Estimates from a network trained on simulations for possibly hypothetical materials.

## Bi₄Re₁₆Ta₁₄Ti₄Ba (#123)
ML-DFT (r2SCAN) results
ΔEf: -0.40 eV atom⁻¹